Surrogate-model predictions for real and hypothetical materials.

[ML-HSE06 + SOC] ZnMgS (18.75% Zn)/GaP, coherently strained to (001)-oriented In₀.₆₂₅Ga₀.₃₇₅P (remark: this method failed a lab check): hole barrier from the first layer into the second = -1.91 eV